Rough figures, taken from calculations and perturbed at random

silicon, Al_Si–Va_Si complex by approximate hybrid DFT (HSE06) → complex binding energy (Al_Si′ + Va_Si× → (Al_Si–Va_Si)′, positive if bound) 1.43 eV
gallium antimonide, Zn_Ga–Va_Ga complex by approximate hybrid DFT (HSE06) → complex binding energy (Zn_Ga′ + Va_Ga′ → (Zn_Ga–Va_Ga)′′, positive if bound) -0.16 eV
alpha-quartz germania, Al_Ge–Hf_Ge complex by approximate hybrid DFT (HSE06) → complex binding energy (Al_Ge× + Hf_Ge× → (Al_Ge–Hf_Ge)×, positive if bound) -0.06 eV
low quartz (silica), C_Si–Sn_Si complex by approximate hybrid DFT (HSE06) → complex binding energy (neutral defects, positive if bound) -0.01 eV
2H-molybdenum disulphide in P63/mmc, Cl_S–F_S complex by approximate hybrid DFT (HSE06) (remark: Cl_S–F_S(+2) has its parts in two layers) → complex binding energy (p-type limit, EF = Ev, positive if bound) -0.13 eV
gallium nitride, Mg_Ga–Sn_Ga complex by approximate hybrid DFT (HSE06) → complex binding energy (Mg_Ga′ + Sn_Ga• → (Mg_Ga–Sn_Ga)×, positive if bound) 0.32 eV
monoclinic hafnia in P21/c, S_O–Y_Hf complex by approximate hybrid DFT (HSE06) (remark: a level of S_O–Y_Hf may be missing) → complex binding energy (S_O× + Y_Hf′ → (S_O–Y_Hf)′, positive if bound) 0.49 eV
diamond (carbon), P_C–S_C complex by approximate hybrid DFT (HSE06) → complex binding energy (neutral defects, positive if bound) 0.41 eV
β-Ga2O3 in C2/m, Li on Ga's site next to Si on Ga's site by approximate hybrid DFT (HSE06) → complex binding energy (Li_Ga′′ + Si_Ga• → (Li_Ga–Si_Ga)′, positive if bound) 1.02 eV
IGZO in P2/m, Sn_In–Sn_In complex, chemically ordered alloy by approximate hybrid DFT (HSE06) → complex binding energy (Sn_In• + Sn_In• → (Sn_In–Sn_In)••, positive if bound) -0.51 eV
germanium, P_Ge–P_Ge complex by approximate hybrid DFT (HSE06) → complex binding energy (P_Ge• + P_Ge• + e⁻ → (P_Ge–P_Ge)•, positive if bound) -0.04 eV
α-Al2O3 in R-3c, C on Al's site next to interstitial H by approximate hybrid DFT (HSE06) (remark: C_Al–H_i(-2) has rearranged away from the named sites) → complex binding energy (C_Al′ + H_i′ → (C_Al–H_i)′′, positive if bound) 3.51 eV
aluminum nitride, B_Al–H_i complex by approximate hybrid DFT (HSE06) → complex binding energy (neutral defects, positive if bound) 1.06 eV
cubic Y2O3 in Ia-3, F on O's site next to Hf on Y's site by approximate hybrid DFT (HSE06) → complex binding energy (neutral defects, positive if bound) 0.63 eV
antiferrodistortive STO, Al_Ti–F_O complex by approximate hybrid DFT (HSE06) (remark: sensitive to the host's soft mode; the perfect host can distort, which the reference lacks) → complex binding energy (Al_Ti′ + F_O• → (Al_Ti–F_O)×, positive if bound) 0.05 eV
α-tin monoxide in P4/nmm, Ga_Sn–H_i complex by approximate hybrid DFT (HSE06) → complex binding energy (neutral defects, positive if bound) 2.71 eV
beta-Si3N4 in P63/m, Ge on Si's site next to Si on N's site by approximate hybrid DFT (HSE06) (remark: Ge_Si–Si_N(0) can rearrange into a lower defect; Ge_Si–Si_N can rearrange into a lower defect) → complex binding energy (neutral defects, positive if bound) 2.09 eV
HfSiO4 in I41/amd, P on Si's site next to Ti on Hf's site by approximate hybrid DFT (HSE06) → complex binding energy (P_Si• + Ti_Hf× → (P_Si–Ti_Hf)•, positive if bound) 0.26 eV
zinc-blende Si0.5Ge0.5 in F-43m, B_Ge–C_Si complex, chemically ordered alloy by approximate hybrid DFT (HSE06) (remark: B_Ge–C_Si(-1) can rearrange into a lower defect; C_Si(0) can rearrange into a lower defect) → complex binding energy (neutral defects, positive if bound) -0.81 eV
4H-SiC in P63mc, P on Si's site next to interstitial N by approximate hybrid DFT (HSE06) (remark: N_i can rearrange into a lower defect) → complex binding energy (n-type limit, EF = Ec, positive if bound) 1.02 eV
BN in F-43m, C on N's site next to C on N's site by approximate hybrid DFT (HSE06) → complex binding energy (C_N′ + C_N× → (C_N–C_N)′, positive if bound) 0.36 eV
wurtzite ZnO in P63mc, F on O's site next to a vacancy of Zn by approximate hybrid DFT (HSE06) → complex binding energy (neutral defects, positive if bound) 3.17 eV
ZnTe in F-43m, Al on Zn's site next to interstitial H by approximate hybrid DFT (HSE06) → complex binding energy (neutral defects, positive if bound) 2.57 eV
ordered Hf0.5Zr0.5O2 in Pc, Mg_Hf–Ti_Hf complex, chemically ordered alloy by approximate hybrid DFT (HSE06) → complex binding energy (Mg_Hf′′ + Ti_Hf′ → (Mg_Hf–Ti_Hf)′′′, positive if bound) -0.3 eV